Estimates, from a fitted model

ML-estimated characteristic Debye temperature [K]:
BaPt13: 229
Se7Br16: 116
Ni5Au3: 275
Lu2SnRh2: 225
LiSr2NbV2O10: 415
Gd0.2Y0.8Ni2B2C: 483
TeClO [P21/m]: 195
K2Ba2H4C6O14: 291
Ba2Mn6MoAs: 259
Er3Si4Rh4: 347
CoSiP: 631
ReSn3Rh: 253
Bi0.9Sb0.1RhSe: 266
GdZnSn: 271
Ta11Ni2Te8: 185
Dy4V3Bi3W6O30: 345
CrPd0.75B1.25: 520
La2.97Cr0.03Ni1.89Sn7 [Cmmm]: 244
Sr4AlRuO8: 453
Tl2Ni3.22Pd0.28S2: 199
Er3Si2: 307
Ba2Cu2Co(BiO)2: 197
Mn3Pb2: 208
Dy0.196Pr0.784Sb0.81Te1.21 [P4/nmm]: 214
HfAlPt2: 231
Cs2HfTi2O7: 352
Sm4Bi2O: 192
CeMg2: 244
TbCrGe3: 277
TaNi2Sn: 216
Al0.05Fe0.959Si1.95: 723
CdTeAs: 175